Estimated by a model fitted to DFT

## Ta$_2$Si (101) [I4/mcm]/LaSF (001) [P4/nmm] stack
ML-r2SCAN+rVV10 results
remark: this method failed a lab check: work of separation
work of separation: 1.75 J/m²